# ML estimates for materials that may not exist (not first-principles results)

1. LuTiNbB6 (space group R3m): ML-DFT-r2SCAN resistivity ρ at 300 K 8.8 uOhm cm
2. BiK$_3$O$_8$P$_2$ (space group P-3m1): ML-DFT-r2SCAN hole effective mass 2.47 mₑ
3. non-crystalline P$_8$Se$_{85}$Te$_7$: ML-r2SCAN+rVV10 (remark: a learned potential made the glass) E-modulus 12.8 GPa
4. YRh$_5$ on an O-terminated diamond(001) substrate: ML-DFT-r2SCAN interface energy -2.74 J/m^2
5. RuAl(100) [Pm-3m]/SnS$_2$(0001) [P-3m1] interface: ML-r2SCAN+rVV10 with HSE06 band edges (remark: this method failed a lab check) n-type SBH 0.56 eV
6. Ca$_3$O$_4$Zn (space group Cmmm): ML-DFT-HSE06 estimated band gap E$_g$ 4.76 eV
7. YH$_2$ on a 6H-SiC(000-1) substrate: ML-DFT-r2SCAN interface energy 1.64 J/m^2
8. V(110)/ZnTiO$_3$(10−14): ML-r2SCAN+rVV10 with HSE06 band edges n-type SBH 0.96 eV
9. Cu(111) [Fm-3m]/PdSe$_2$(001) [Pbca] interface: ML-r2SCAN+rVV10 with HSE06 band edges (remark: this method failed a lab check) n-type SBH 0.30 eV
10. C$_{17}$H$_{17}$BrO$_3$ (space group P-1): ML-r2SCAN+rVV10 bulk modulus K 11.7 GPa
11. amorphous Sb58Mg42 oxynitride with 17% N: ML-DFT-r2SCAN (remark: a learned potential made the glass) estimated electronic band gap taking tail states into account 2.37 eV
12. TiN(001)/Pd$_2$Si(10−11): ML-r2SCAN+rVV10 (remark: this method failed a lab check) W$_{sep}$ 1.68 J/m^2
13. ZnTe/AlAs0.5Sb0.5 on In0.75Al0.25As(001): ML-HSE06 + SOC (remark: this method failed a lab check) valence band discontinuity ΔE$_v$ (positive if higher in the first layer) -0.02 eV
14. Ca2Au7Ir12 (space group P-3), (0001) surface: an ML model of the study of adsorption in HSE06+D4 (starting from r2SCAN's structures) ΔE_H* (HSE06+D4) -0.23 eV
15. (0001) Cu$_{10}$Ga$_8$Ge$_3$P$_5$Pt$_4$ surface (space group P-3m1): ML-DFT-r2SCAN surface energy 0.60 J/m^2
16. ErH2 on GaAs(001): ML-r2SCAN with HSE06 band edges (remark: this method failed a lab check; 4f levels left out) n-type SBH 0.29 eV